Surrogate-model predictions

Within ML-predicted HSE06, N in place of one F atom beside Ga substituting for Ca in CaF2 (Fm-3m) is found to have a neutral-state association energy of 5.66 eV.